Within ML-r²SCAN, rhombohedral MgIn2HfO6 (R3, rhombohedral) (remark: without LO-TO splitting) is found to have a highest zone-center phonon frequency of 663 cm-1. Within ML-r²SCAN, B and Fe on each other's sites in Fe6B2Sb (P42/mcm) (charge: 0) is found to have an energy to exchange two nearby atoms of 2.55 eV. Within ML-r2SCAN+rVV10, monoclinic Y3Hg8SbTe7Se4 (Cm, monoclinic) (for T = 300 K) is found to have an isotopically pure lattice thermal conductivity of 0.38 W/(m K). Within ML-r²SCAN, the interface between ZrN and InAs(100) is found to have an interface energy of 1.33 J/m². Within ML-r2SCAN+U, Ba4Sn3MoO12 (I4/mmm) is found to have a mean electron effective mass of 5.3 m_e. P-31m Ta2N(10-10) on top of P4_2/mnm FeF2(101) was studied in ML-r2SCAN+rVV10 with HSE06 band edges (remark: this method failed a lab check), where its electron barrier equals 2.02 eV. Zn2B2Se5 (P-1) was studied in ML-r²SCAN, where its bulk modulus equals 29.8 GPa. Within ML-r²SCAN, Si2Ni4PRu4 (C2/m) is found to have a bulk modulus of 253 GPa.